# Properties predicted by machine learning for possibly hypothetical materials (not first-principles results)

When a film of CuPd (110) on Ti2N (110) is calculated with ML-r2SCAN+rVV10 (remark: this method failed a lab check), the work of separation is 3.74 J/m².
When a film of CuAu (101) on MoSi2 (110) is calculated with ML-r2SCAN+rVV10 (remark: this method failed a lab check), the work of separation is 2.74 J/m².